Estimates for ideal, clean interfaces

Ba(110) on LaGaO3(100) (orthorhombic perovskite structure) | ML-r2SCAN+rVV10 (remark: this method failed a lab check: a work of adhesion's change between two substrates) | work of separation: 1.71 J m-2